| Formula | Space group | Case | Theory | Remark | Ionization potential (IP) [eV] |
|---|---|---|---|---|---|
| Cd3Ga2Ge3N8 | No. 2 | (001) face | ML-r²SCAN+rVV10 | - | 5.29 |
| Nd4Ge3S12 | No. 161 | (01-12) face | ML-r²SCAN+rVV10 | 4f levels left out | 6.00 |
| KNa(OH)2 | No. 11 | (10-2) face | ML-r²SCAN | - | 4.09 |
| Zn2CuSeO6 | C2/c | (111) surface | ML-r²SCAN+U | - | 6.62 |
| BiFeCl4 | No. 126 | (110) face | ML-r²SCAN+rVV10 | - | 5.76 |
| Na2ZnO2 | P41212 | (100) surface | ML-r²SCAN | - | 3.81 |
| LiPb9S6Cl7 | C2/m | (110) surface | ML-r²SCAN+rVV10 | - | 5.61 |
| ZnRh2Se4 | No. 227 | (100) face | ML-r²SCAN | - | 5.19 |
| In2ReO5 | No. 85 | (111) face | ML-r²SCAN | - | 5.46 |
| RbSrSiO3(OH) | No. 4 | (10-1) face | ML-r²SCAN | - | 4.53 |
| K3GdDy2O6 | No. 193 | (10-12) face | ML-r²SCAN | 4f levels left out | 3.42 |
| MgAl34GaGeN37 | No. 5 | (100) face | ML-r²SCAN | - | 5.40 |
| Zn2BeIn4Te9 | No. 5 | (20-1) face | ML-r²SCAN+rVV10 | - | 5.38 |
| Mo2P3O10 | No. 11 | (010) face | ML-r²SCAN+U | - | 5.63 |
| CsGeRhF6 | No. 185 | (11-20) face | ML-r²SCAN | - | 6.15 |
| Mo3ReAsTe7 | No. 6 | (101) face | ML-r²SCAN+rVV10 | - | 4.77 |
| MgSnBr6 | No. 163 | (0001) face | ML-r²SCAN | - | 7.56 |
| Hg3Mo8Se16 | No. 166 | (10-17) face | ML-r²SCAN+rVV10 | - | 5.11 |
| CsH8C16N5O7 | Pnma | (210) surface | ML-r²SCAN+rVV10 | - | 6.22 |
| TaAs3O7 | No. 2 | (01-2) face | ML-GGA-PBEsol | - | 6.30 |
| Ca2Al2HfO7 | P-421m | (211) surface | ML-r²SCAN | - | 5.80 |
| TlBiSi2O6 | No. 2 | (001) face | ML-r²SCAN | - | 5.85 |
| Al3O3N | No. 166 | (01-12) face | ML-r²SCAN | - | 5.72 |
| InGaO3 | No. 73 | (011) face | ML-r²SCAN | - | 6.50 |